Within ML-r2SCAN with hybrid band edges, a film of Ta0.9Al0.1O1.75N0.44 on 4H-SiC (remark: a learned potential made the glass; this method failed a lab check) is found to have a ΔEc (Ta0.9Al0.1O1.75N0.44 relative to 4H-SiC) of -0.08 eV. a film of Hf0.8Si0.2O1.22N0.52 on Ge was studied in ML-r2SCAN with hybrid band edges (remark: a learned potential made the glass; this method failed a lab check), where its ΔEc (Hf0.8Si0.2O1.22N0.52 relative to Ge) equals 2.22 eV. a film of TaO1.52N0.65 on SiGe was studied in ML-r2SCAN with hybrid band edges (remark: a learned potential made the glass; this method failed a lab check), where its ΔEc (Ta1O1.52N0.65 relative to SiGe) equals 0.53 eV. a film of B0.7Hf0.3ON0.43 on GaN was studied in ML-r2SCAN with hybrid band edges (remark: a learned potential made the glass; this method failed a lab check), where its ΔEc (B0.7Hf0.3O1N0.43 relative to GaN) equals 2.89 eV. amorphous Hf0.8Be0.2O1.8 on monolayer MoS2 was studied in ML-r2SCAN with hybrid band edges (remark: a learned potential made the glass; this method failed a lab check), where its ΔEc (Hf0.8Be0.2O1.8 relative to MoS2) equals 2.50 eV. amorphous Si0.7Ga0.3O1.13N0.48 on InGaAs2 was studied in ML-r2SCAN with hybrid band edges (remark: a learned potential made the glass; this method failed a lab check), where its ΔEc (Si0.7Ga0.3O1.13N0.48 relative to InGaAs2) equals 3.00 eV. a film of Pr0.7B0.3O1.5 on GaN was studied in ML-r2SCAN with hybrid band edges (remark: a learned potential made the glass; this method failed a lab check; 4f levels left out), where its ΔEc (Pr0.7B0.3O1.5 relative to GaN) equals 2.03 eV. a film of Nd0.8Hf0.2O1.37N0.15 on WSe2 monolayer was studied in ML-r2SCAN with hybrid band edges (remark: a learned potential made the glass; this method failed a lab check; 4f levels left out), where its ΔEc (Nd0.8Hf0.2O1.37N0.15 relative to WSe2) equals 2.67 eV. Within ML-r2SCAN with hybrid band edges, a film of ZrO0.44N1.04 on GaP (remark: a learned potential made the glass; this method failed a lab check) is found to have a ΔEc (Zr1O0.44N1.04 relative to GaP) of -0.06 eV. a film of SiO0.44N1.04 on 4H-SiC was studied in ML-r2SCAN with hybrid band edges (remark: a learned potential made the glass; this method failed a lab check), where its ΔEc (Si1O0.44N1.04 relative to 4H-SiC) equals 1.95 eV. a film of AlSmO3 on WS2 monolayer was studied in ML-r2SCAN with hybrid band edges (remark: a learned potential made the glass; this method failed a lab check; 4f levels left out), where its ΔEc (AlSmO3 relative to WS2) equals 2.77 eV. a film of B0.9Tb0.1O1.29N0.14 on 4H-SiC was studied in ML-r2SCAN with hybrid band edges (remark: a learned potential made the glass; this method failed a lab check; 4f levels left out), where its ΔEc (B0.9Tb0.1O1.29N0.14 relative to 4H-SiC) equals 2.91 eV. Within ML-r2SCAN with hybrid band edges, a film of Ta0.6Si0.4O2.3 on GaN (remark: a learned potential made the glass; this method failed a lab check) is found to have a ΔEc (Ta0.6Si0.4O2.3 relative to GaN) of 1.73 eV. a film of P0.7Sc0.3O2.2 on 4H-SiC was studied in ML-r2SCAN with hybrid band edges (remark: a learned potential made the glass; this method failed a lab check), where its ΔEc (P0.7Sc0.3O2.2 relative to 4H-SiC) equals 3.64 eV. Within ML-r2SCAN with hybrid band edges, amorphous Hf0.6Y0.4O1.8 on 4H-SiC (remark: a learned potential made the glass; this method failed a lab check) is found to have a ΔEc (Hf0.6Y0.4O1.8 relative to 4H-SiC) of 0.59 eV. amorphous Sr0.6Ba0.4O1 on GaN was studied in ML-r2SCAN with hybrid band edges (remark: a learned potential made the glass; this method failed a lab check), where its ΔEc (Sr0.6Ba0.4O1 relative to GaN) equals 0.82 eV. a film of Fe2Mg2O5 on GaN was studied in ML-r2SCAN with hybrid band edges (remark: a learned potential made the glass; this method failed a lab check), where its ΔEc (Fe2Mg2O5 relative to GaN) equals 1.12 eV. Within ML-r2SCAN with hybrid band edges, a film of Si0.8Y0.2O1.63As0.18 on SiGe (remark: a learned potential made the glass; this method failed a lab check) is found to have a ΔEc (Si0.8Y0.2O1.63As0.18 relative to SiGe) of 2.81 eV. Within ML-r2SCAN with hybrid band edges, a film of Dy0.6Ga0.4O1.5 on MoSe2 monolayer (remark: a learned potential made the glass; this method failed a lab check; 4f levels left out) is found to have a ΔEc (Dy0.6Ga0.4O1.5 relative to MoSe2) of 2.02 eV. Within ML-r2SCAN with hybrid band edges, a film of Si0.9Au0.1O1.67N0.19 on GaN (remark: a learned potential made the glass; this method failed a lab check) is found to have a ΔEc (Si0.9Au0.1O1.67N0.19 relative to GaN) of 3.07 eV. Within ML-r2SCAN with hybrid band edges, a film of Ga0.9Zr0.1O1.13N0.28 on GaAs (remark: a learned potential made the glass; this method failed a lab check) is found to have a ΔEc (Ga0.9Zr0.1O1.13N0.28 relative to GaAs) of 0.03 eV. a film of Zr0.6Y0.4O1.8 on MoSe2 monolayer was studied in ML-r2SCAN with hybrid band edges (remark: a learned potential made the glass; this method failed a lab check), where its ΔEc (Zr0.6Y0.4O1.8 relative to MoSe2) equals 2.25 eV. a film of Al0.8Sc0.2O1.5 on 4H-SiC was studied in ML-r2SCAN with hybrid band edges (remark: a learned potential made the glass; this method failed a lab check), where its ΔEc (Al0.8Sc0.2O1.5 relative to 4H-SiC) equals 1.14 eV. Within ML-r2SCAN with hybrid band edges, a film of AlLuO3 on Si (remark: a learned potential made the glass; this method failed a lab check) is found to have a ΔEc (AlLuO3 relative to Si) of 1.73 eV. amorphous Ba0.6Ti0.4O1.4 on GaN was studied in ML-r2SCAN with hybrid band edges (remark: a learned potential made the glass; this method failed a lab check), where its ΔEc (Ba0.6Ti0.4O1.4 relative to GaN) equals 1.81 eV. Within ML-r2SCAN with hybrid band edges, a film of Tm2O3 on InP (remark: a learned potential made the glass; this method failed a lab check; 4f levels left out) is found to have a ΔEc (Tm2O3 relative to InP) of 2.33 eV. a film of Y0.6Nb0.4O1.9 on Ge was studied in ML-r2SCAN with hybrid band edges (remark: a learned potential made the glass; this method failed a lab check), where its ΔEc (Y0.6Nb0.4O1.9 relative to Ge) equals 1.89 eV. a film of LaPO4 on GaSb was studied in ML-r2SCAN with hybrid band edges (remark: a learned potential made the glass; this method failed a lab check), where its ΔEc (LaPO4 relative to GaSb) equals 3.48 eV. Within ML-r2SCAN with hybrid band edges, amorphous Ta1O2.14N0.24 on monolayer WSe2 (remark: a learned potential made the glass; this method failed a lab check) is found to have a ΔEc (Ta1O2.14N0.24 relative to WSe2) of 0.14 eV. amorphous Tm2O3 on 3C-SiC was studied in ML-r2SCAN with hybrid band edges (remark: a learned potential made the glass; this method failed a lab check; 4f levels left out), where its ΔEc (Tm2O3 relative to 3C-SiC) equals 2.77 eV. Within ML-r2SCAN with hybrid band edges, a film of Ge0.9Hf0.1O1.1 on Ge (remark: a learned potential made the glass; this method failed a lab check) is found to have a ΔEc (Ge0.9Hf0.1O1.1 relative to Ge) of 1.66 eV. Within ML-r2SCAN with hybrid band edges, a film of Al0.7Ho0.3O1.5 on 4H-SiC (remark: a learned potential made the glass; this method failed a lab check; 4f levels left out) is found to have a ΔEc (Al0.7Ho0.3O1.5 relative to 4H-SiC) of 0.84 eV.